Approximate values from a learned model for known or invented materials (not first-principles results).

Ca4 Mn1 O5 in Cm, no. 8 / ML-r2SCAN+U / energy difference from the first conduction band to the next with the same spin 0.3 eV
Cr2 Ge2 Hg2 Rb2 Se11 in C2, no. 5 / ML-r2SCAN+rVV10 / energy difference from the first conduction band to the next with the same spin 0.1 eV
KYMnSe3 in Cmcm / ML-r2SCAN+rVV10 / energy difference from the first conduction band to the next with the same spin 0.0 eV
Cl6 In1 K2 Np1 in C2/m, no. 12 / ML-r2SCAN+rVV10 / energy difference from the first conduction band to the next with the same spin 0.0 eV
Co2 F6 Sr1 in P-31m, no. 162 / ML-r2SCAN+U / energy difference from the first conduction band to the next with the same spin 0.0 eV
Ce1 S6 Sc2 Tl3 in C2/m, no. 12 / ML-r2SCAN+rVV10 / energy difference from the first conduction band to the next with the same spin 0.1 eV
Br6 H6 Hf1 Mg2 Mn2 in P21/m, no. 11 / ML-r2SCAN+U+rVV10 / energy difference from the first conduction band to the next with the same spin 0.0 eV
Ba2 Hf1 Ni1 O6 in P-3m1, no. 164 / ML-r2SCAN+U / energy difference from the first conduction band to the next with the same spin 0.0 eV
K3 Pu1 S4 in P2/c, no. 13 / ML-r2SCAN+rVV10 / energy difference from the first conduction band to the next with the same spin 0.0 eV
K1 Np1 S4 Sb1 in Imma, no. 74 / ML-r2SCAN+rVV10 / energy difference from the first conduction band to the next with the same spin 0.0 eV
Na6MnF6Cl2 in Fm-3m / ML-r2SCAN+U+rVV10 / energy difference from the first conduction band to the next with the same spin 1.7 eV
Cr1 Ge1 S3 in R-3, no. 148 / ML-r2SCAN+rVV10 / energy difference from the first conduction band to the next with the same spin 0.1 eV
O6 Pu1 Ra2 Sc1 in Fm-3m, no. 225 / ML-r2SCAN+U / energy difference from the first conduction band to the next with the same spin 0.0 eV
Al3 Cu1 O6 in Pc, no. 7 / ML-DFT (r2SCAN) / energy difference from the first conduction band to the next with the same spin 0.0 eV
Eu3 O12 Sb5 in I-43m, no. 217 / ML-DFT (r2SCAN) / energy difference from the first conduction band to the next with the same spin 0.0 eV
PuCo(AsO4)2 in P-3 / ML-r2SCAN+U / energy difference from the first conduction band to the next with the same spin 0.1 eV
Be4Ni4Sn6Pt3O23 in P-1 / ML-r2SCAN+U / energy difference from the first conduction band to the next with the same spin 0.5 eV
Mg1 O6 Os1 Sr1 in P312, no. 149 / ML-r2SCAN+U / energy difference from the first conduction band to the next with the same spin 0.3 eV
Mn2 O18 Sn3 Zn4 Zr3 in Pmmm, no. 47 / ML-r2SCAN+U / energy difference from the first conduction band to the next with the same spin 1.3 eV
Cd1 Cr3 Fe3 Mo1 O12 in Pmma, no. 51 / ML-r2SCAN+U / energy difference from the first conduction band to the next with the same spin 0.0 eV
Cr5 O14 Sr5 in C2/m, no. 12 / ML-r2SCAN+U / energy difference from the first conduction band to the next with the same spin 0.1 eV
C10H18Cu3N4O16Ti4 in P-1, no. 2 / ML-r2SCAN+rVV10 / energy difference from the first conduction band to the next with the same spin 0.0 eV
Na2 Np1 Se4 Y1 in P2/m, no. 10 / ML-r2SCAN+rVV10 / energy difference from the first conduction band to the next with the same spin 0.1 eV
Ba1 Rb2 S7 U2 in I4/mmm, no. 139 / ML-r2SCAN+rVV10 / energy difference from the first conduction band to the next with the same spin 0.0 eV
Cr2 O9 Sr3 Ta1 in P-1, no. 2 / ML-r2SCAN+U / energy difference from the first conduction band to the next with the same spin 1.2 eV
Mn3 O8 W1 in P2, no. 3 / ML-r2SCAN+U / energy difference from the first conduction band to the next with the same spin 0.2 eV
O6 P1 V1 W1 in P-31c, no. 163 / ML-r2SCAN+U / energy difference from the first conduction band to the next with the same spin 0.0 eV
K3 Np1 Pu2 S6 in C2/m, no. 12 / ML-r2SCAN+rVV10 / energy difference from the first conduction band to the next with the same spin 0.0 eV
O40 Pd6 Re9 Sr10 in R3m, no. 160 / ML-r2SCAN+U / energy difference from the first conduction band to the next with the same spin 0.0 eV
KIrF6 in R-3 / ML-DFT (r2SCAN) / energy difference from the first conduction band to the next with the same spin 0.0 eV
CoCrO2 in R-3m / ML-r2SCAN+U / energy difference from the first conduction band to the next with the same spin 0.2 eV
Mn3SnO8 in R-3m / ML-r2SCAN+U / energy difference from the first conduction band to the next with the same spin 0.1 eV